Formula & Symmetry & Functional & Estimated band gap [eV] \\
\hline
rhombohedral CaAl$_7$Tl$_3$SnTe$_{14}$ & R3, no. 146 & ML-HSE06 hybrid DFT & 2.3 \\